Every entry in this file is a machine-learned estimate of what the listed functional would return, not a calculated or measured result. Some random noise has been added.

For the complex binding energy (sum of the two neutral formation energies minus that of the neutral pair) for a complex of C occupying one Si site and Sb at a site normally held by Si at nearest-neighbour separation in Si (Fd-3m), the estimated HSE06 value is about 0.6 eV.
The neutral-pair binding energy (positive when the pair is more stable than its separate neutral parts) for a single S interstitial and one vanadium atom in place of a host Si atom in adjacent positions in the SiGe (F-43m) lattice, according to estimated HSE06, is about 2.1 eV.
Using estimated HSE06, we find that the pairwise binding energy for a single Ag interstitial immediately neighbouring the Si vacancy in SiO2 (remark: all defects neutral) is 7.15 eV.
In estimated r2SCAN, the solute segregation energy (energy with the dopant at its preferred interface site less that with it in the semiconductor) associated with an interstitial Sc atom at the boundary between Ge(110) and a film of Ir2Si (Co2Si type) (remark: an idealized interface) is -3.38 eV.
For reference, the estimated HSE06 defect-pair binding energy (all species neutral, positive for attraction) for substitutional Li on the Ge site as a nearest neighbour of a single W interstitial in Ge (Fd-3m) is about 2.1 eV.
Evaluating the interstitial binding energy (relative to the existing neutral cluster and a distant neutral interstitial, positive if bound) for a complex of one vacancy and two Zn on adjoining lattice sites in Ge after capturing an extra Zn atom between lattice sites with estimated HSE06 gives 3.2 eV.
According to estimated r2SCAN, the dopant segregation energy for substitutional S at the interface of Si(110) with an overlayer of PtSn4 (remark: an idealized interface) equals about -2.3 eV.
The estimated HSE06 neutral-pair binding energy for the B-on-Ge substitution paired with one Pt atom in an interstitial position at nearest-neighbour distance in Ge (Fd-3m) is 1.0 eV.
Note on Al on the Ge sublattice at the interface of MoNi4 on Ge(001) (remark: an idealized interface): segregation energy (final minus initial energy as the dopant leaves the semiconductor interior for the best interface site) with estimated r2SCAN is -1.1 eV.
System: Mo(110) deposited over a sheet density of 3.4e14 O atoms per cm² on ZrN(110) (rock salt structure) (remark: not checked against measurements); functional: estimated r2SCAN; relaxed film-substrate work of separation: 2.0 J/m2.
Checked the estimated HSE06 complex binding energy (sum of the two neutral formation energies minus that of the neutral pair) for the F interstitial next to interstitial Ag in BN (F-43m) and got 4.2 eV.
System: the 1NN complex of interstitial Au with Sn occupying one Ge site in SiGe, ordered as zinc blende (the real alloy is random); functional: estimated HSE06; neutral-pair binding energy (positive when the pair is more stable than its separate neutral parts): 0.38 eV.
If estimated r2SCAN is used for the In(101)/ZrC(110) (rock salt structure) interface with 2.7 atoms of S per square nanometre (remark: not checked against measurements), the resulting relaxed separation work is about 1.85 J/m2.
[estimated r2SCAN] The interfacial work of separation for Ni2Si(210) (Co2Si structure) coated with W(110), with Si at 7.3 atoms per nm² at the boundary (remark: not checked against measurements) is 2.6 J/m2.
